| compound | space group | system | method | remark | result |
|---|---|---|---|---|---|
| a-Ta2O5-Nb2O5-PbO (21.4 mol% PbO and 16.1 mol% Nb2O5, balance Ta2O5) | - | - | ML-r2SCAN meta-GGA | a learned potential made the glass | ε(0) 20.5 |
| monoclinic Ti2Cu9Si9Rh | C2/c | - | ML-r2SCAN meta-GGA | - | G 71 GPa |
| tetragonal Y5GaTe4(001) surface | I4/m | - | ML-RPBE | - | RPBE Ead(OH) -1.24 eV |
| Y3Hf on amorphous HfO2 | - | - | ML-r2SCAN meta-GGA | a learned potential made the glass | unrelaxed work of adhesion 3.88 J m-2 |
| CuZn(110)/1L ZrS3 | - | - | ML-r2SCAN+rVV10 with HSE06 band edges | this method failed a lab check | electron injection barrier 0.09 eV |
| a-Al2O3-TiO2-SiO2-ZrO2 (24.5 mol% SiO2, 22.7 mol% Al2O3 and 19.6 mol% ZrO2, balance TiO2) | - | - | ML-r2SCAN+rVV10 | a learned potential made the glass | Young modulus 117 GPa |
| trigonal K2Ba3TiSn4O12 | P-3m1 | - | ML-r2SCAN meta-GGA | - | estimated VBM–CBM gap 2.20 eV |
| Si(IO3)4 | P-1 | - | ML-r2SCAN+rVV10, averaged at 300 K | - | ⟨mh*⟩ 3.4 m0 |
| ZnPdF5 | C2/c | - | ML-r2SCAN meta-GGA | - | estimated VBM–CBM gap 0.95 eV |
| orthorhombic SnTe | Pnma | Li_{Sn} | ML-r2SCAN+rVV10 with HSE06 band edges | further charges may be stable | charge-state transition level (−/0) referenced to the VBM 0.00 eV |
| cubic GdNiCl3(110) surface | Pm-3m | - | an ML model of the study of adsorption in HSE06+D4 (starting from r2SCAN's structures) | - | HSE06-D4 adsorption energy of OH -0.46 eV |
| monoclinic Cu4PbMgGe2O8 | P2/c | - | ML-HSE06 hybrid DFT | - | estimated VBM–CBM gap 2.45 eV |
| In0.4375Ga0.5625As0.5625P0.4375/In0.875Ga0.125P on InP(001) | - | - | ML-HSE06 + SOC | this method failed a lab check | valence-band offset (In0.4375Ga0.5625As0.5625P0.4375 minus In0.875Ga0.125P) 0.32 eV |
| orthorhombic ZnBeGe2N4 | Pmn21 | - | ML-r2SCAN meta-GGA | - | G 126 GPa |
| Tl(0001) on a MgF2(110) substrate | - | - | ML-r2SCAN+rVV10 | this method failed a lab check | interfacial work of separation 0.36 J m-2 |
| triclinic Sb2OS2 | P-1 | Fe_{Sb} | ML-r2SCAN+rVV10 with HSE06 band edges | further charges may be stable | charge-state transition level (−/0) referenced to the VBM 0.90 eV |
| amorphous Ba55Hf45 oxide | - | - | ML-r2SCAN with HSE06's shift | a learned potential made the glass; this method failed a lab check | estimated optical band gap (Tauc) 4.98 eV |
| Sc4Rh2Pt | R-3m | - | ML-r2SCAN meta-GGA | - | plasma energy ħω_p 4.02 eV |
| cubic Lu2Si2O7(210) surface | Fd-3m | - | an ML model of the study of adsorption in HSE06+D4 (starting from r2SCAN's structures) | - | HSE06-D4 adsorption energy of H2O -1.60 eV |
| P63/mmc Li3P(10-11) on F-43m AlP(100) | - | - | ML-r2SCAN+rVV10 with HSE06 band edges | - | valence-band offset (Li3P minus AlP) 0.58 eV |
| Ra2In4Ga4Fe3PtO19 | P-1 | - | ML-r2SCAN+U | - | ΔEf -1.99 eV per atom |
| triclinic Ho2ZnTeSO6 | P1 | - | ML-HSE06 hybrid DFT | - | ε∞ 4.12 |
| a-SiO2-HfO2-P2O5 (30.2 mol% HfO2 and 4.2 mol% P2O5, balance SiO2) | - | - | ML-r2SCAN+rVV10 | a learned potential made the glass | Young modulus 71 GPa |
| LaMg(111) (Pm-3m) on a LaYO3(001) (Pnma) substrate, lattice match 3 | - | - | ML-r2SCAN+rVV10 with HSE06 band edges | this method failed a lab check | electron injection barrier 2.09 eV |